This document contains no calculations or measurements, only machine-learned estimates of what each named method would give. Some random noise has been added.

Within estimated r2SCAN+rVV10, the relaxed work of adhesion for the In(101)/aluminium diboride-structured ScB₂(101̄1) stack with F at 9.6 atoms per nm² between the layers (remark: this method has passed no lab check, and failed one on pairs that react) comes to 0.54 J/m².
The estimated r2SCAN+rVV10 relaxed work of separation (impurity left on the energetically preferred surface) for a layer of RuAl(110) on a substrate of rhombohedral oxyfluoride-structured YOF(0001) with 8.1 F atoms per square nanometre sandwiched between them (remark: this method failed a lab check: a work of adhesion's change between two substrates) is about 0.4 J/m².
Going by estimated r2SCAN+rVV10, the impurity-modified work of separation for the V(110)/fluorite-structured PbF₂(111) interface with S at 5.5 atoms per nm² (remark: this method failed a lab check: a work of adhesion's change between two substrates) should be 1.27 J/m².
Estimated r2SCAN meta-GGA relaxed work of adhesion for a film of RuAl(110) on tungsten carbide-structured MoC(101̄0) with B at 0.67 monolayer coverage at the interface (remark: not checked against measurements): 3.1 J/m².
For β-YF3-structured YF₃(001) covered first with Ti at 0.57 monolayer coverage and then with RuAl(110) (remark: this method failed a lab check: a work of adhesion's change between two substrates), estimated r2SCAN+rVV10 gives the work of separation (relaxed, with the impurity staying on whichever surface gives the lower energy) as 1.4 J/m².
Applied to CuAu(101) on C40-structured TaSi₂(112̄1) with an amount of F equivalent to 0.61 ML where the two meet (remark: not checked against measurements), estimated r2SCAN meta-GGA gives the work of adhesion (energy per area to part the interface into relaxed surfaces, leaving the impurity where the energy is lower) as 0.02 J/m².
Estimated r2SCAN meta-GGA work of separation (relaxed separated slabs minus the joined interface, per unit area, with the impurity on its preferred side) for In₂O₃(110) (bixbyite type) covered first with Cr at a dose of 8.3e14 cm^-2 and then with RuAl(110) (remark: not checked against measurements): 2.78 J/m².
System: Zn(0001)/orthorhombic perovskite-structured LaScO₃(100) with 8.0 atoms/nm² of H between film and substrate (remark: this method failed a lab check: a work of adhesion's change between two substrates); functional: estimated r2SCAN+rVV10; work of separation: 0.6 J/m².
In this work, the relaxed separation work (lower of the values for leaving the impurity on the film or on the substrate) for delafossite-structured PtCoO₂(011̄2) covered first with B at 10.4 atoms per nm² and then with Ag(111) (remark: this method has passed no lab check, and failed one on pairs that react) at the estimated r2SCAN+rVV10 level is about 0.9 J/m².
With exchange and correlation described by estimated r2SCAN meta-GGA, the impurity-modified work of separation for ZrO₂(101) (tetragonal zirconia type) coated with Mo(110), with 0.20 ML of Zr at the boundary (remark: not checked against measurements) is 0.47 J/m².
For the Sr(111)/anti-CdI2-structured Ta₂C(011̄1) stack with a sheet density of 4.3e14 Cl atoms per cm² between the layers (remark: this method has passed no lab check, and failed one on pairs that react), the relaxed work of separation at the estimated r2SCAN+rVV10 level of theory is 1.5 J/m².
Result for the Pt(001)/orthorhombic perovskite-structured NaTaO₃(120) interface after the addition of B impurities at 2.7e14 cm⁻² (remark: not checked against measurements), estimated r2SCAN meta-GGA level, relaxed interfacial work of separation: 0.6 J/m².
Within the estimated r2SCAN meta-GGA approximation, the relaxed work of separation (impurity left on the energetically preferred surface) for the Sb(0001)/ζ-Fe2N-structured W₂C(111) interface after the addition of H at 1.50 monolayer coverage (remark: not checked against measurements) takes the value 0.3 J/m².
Density functional theory with estimated r2SCAN meta-GGA puts the impurity-modified work of separation for Pt(111) in contact with HfO₂(101) (tetragonal zirconia type) across an interface containing Al at 8.9 atoms per nm² (remark: not checked against measurements) at 1.34 J/m².
The relaxed separation energy per unit area obtained with estimated r2SCAN+rVV10 for Nb(110) deposited over 8.0e14 atoms/cm² of Mg on zircon-structured HfSiO₄(101) (remark: this method failed a lab check: a work of adhesion's change between two substrates) is 2.0 J/m².
